Formula; Symmetry; System; Method; Remark; Result
Ti(SeO₃)₂; R3; -; ML-r2SCAN; -; ε∞ 4.33
non-crystalline Si₁₇.₁Ti₁₄.₉Y₄.₄O₅₀.₃N₁₃.₄; -; -; ML-HSE06; a learned potential made the glass; estimated band gap including tail states 3.32 eV
Li₂Zn₄Mo₄SiO₁₆F₆; C2/m; -; ML-r²SCANh; -; static εr 12.2
Na₃In₃RhO₈; R3̄m; neutral O-site vacancy, oxygen-rich environment; ML-r2SCAN; -; E_form 3.14 eV
LiNbO2; R3m; Se on O's site; ML-r²SCAN with HSE06 band edges; further charges may be stable; E(1+/0) - E_VBM 0.01 eV
Cu3Ga; Pmmn; (001) surface; ML-r²SCAN+rVV10; -; work function φ 4.73 eV
In₀.₀₆₂₅Ga₀.₉₃₇₅As₀.₈₇₅P₀.₁₂₅/Al₀.₁₈₇₅Ga₀.₈₁₂₅As₀.₇₅P₀.₂₅ interface grown on GaAs(001); -; -; ML-HSE06+SOC; this method failed a lab check; conduction band offset of Al₀.₁₈₇₅Ga₀.₈₁₂₅As₀.₇₅P₀.₂₅ with respect to In₀.₀₆₂₅Ga₀.₉₃₇₅As₀.₈₇₅P₀.₁₂₅ 0.26 eV
Pb2TiGe4O12; P-1; -; ML-r2SCAN; without LO-TO splitting; highest phonon wavenumber at q = 0 (without LO–TO splitting) 886 cm^-1
CsNa₂VO₄; I4̄2m; (101) facet; ML-r2SCAN; -; IP 4.50 eV
amorphous Zr84Si16 oxide; -; -; ML-r²SCAN with HSE06's shift; "a learned potential made the glass; this method failed a lab check"; estimated Tauc optical gap 5.20 eV
K₂UZrO₆; P6₃/mmc; -; ML-r²SCAN+U; -; electron effective mass m* 20.9 mₑ
non-crystalline Nb-La-Hf-O (cation ratio Nb:La:Hf = 58:34:8); -; -; ML-r²SCAN with HSE06's shift; "a learned potential made the glass; this method failed a lab check"; estimated Tauc optical gap 4.49 eV
SrYKS₃; P2₁/m; -; ML-r2SCAN; -; mh* 1.37 mₑ
KCuTiSe₃; Cmcm; -; ML-r²SCAN+rVV10; -; estimated band-gap energy 0.07 eV
Rh₂V₃TaB₉; P6̄2m; (101̄0) facet; ML-RPBE; -; RPBE adsorption energy of C 1.65 eV
P₂S₃; P2₁/c; -; ML-HSE06; -; estimated band-gap energy 3.02 eV
GaAs₀.₈₇₅Sb₀.₁₂₅/In₀.₆₂₅Al₀.₃₁₂₅Ga₀.₀₆₂₅P interface grown on GaAs(001); -; -; ML-HSE06+SOC; this method failed a lab check; conduction band offset of In₀.₆₂₅Al₀.₃₁₂₅Ga₀.₀₆₂₅P with respect to GaAs₀.₈₇₅Sb₀.₁₂₅ 0.33 eV
In2AgAs3PbS9; R3m; -; ML-r²SCAN and r²SCAN+rVV10; -; ε∞ 8.1
Zn₀.₃₇₅Cd₀.₆₂₅S/In₀.₀₆₂₅Al₀.₅₆₂₅Ga₀.₃₇₅As₀.₃₁₂₅P₀.₆₈₇₅ interface grown on GaAs(001); -; -; ML-HSE06+SOC; this method failed a lab check; conduction band offset of In₀.₀₆₂₅Al₀.₅₆₂₅Ga₀.₃₇₅As₀.₃₁₂₅P₀.₆₈₇₅ with respect to Zn₀.₃₇₅Cd₀.₆₂₅S 0.49 eV
GeNd₃Sn₃TaO₁₄; P2₁; -; ML-r2SCAN; -; direction-averaged phonon thermal conductivity of the isotopically pure crystal at 300 K from the Boltzmann transport equation with r2SCAN 2.26 W/mK
CsYP₂O₇; P2₁/c; (101̄) facet, from the bulk band edges; ML-r2SCAN; -; IP 7.08 eV
Rb₃Ac(AsO₄)₂; P3̄m1; -; ML-r2SCAN; -; static εr 11.3
amorphous Hf50Si29Ti21 oxide; -; -; ML-r²SCAN+rVV10; a learned potential made the glass; mass density 6.14 g cm⁻³
C₁₃H₁₃ClFNO₆; P2₁; -; ML-r²SCAN+rVV10; -; mh* 13.9 mₑ